Output of a DFT surrogate (not calculations).

We ran ML-r²SCAN+rVV10 on CoAl(110) in contact with HfSi(210) (remark: this method failed a lab check) and found that its W_sep is 3.26 J m⁻². When Ag(001) in contact with Mo-ended MoB2(0001) is calculated with ML-r²SCAN+rVV10 (remark: this method failed a lab check), the W_sep is 3.03 J m⁻².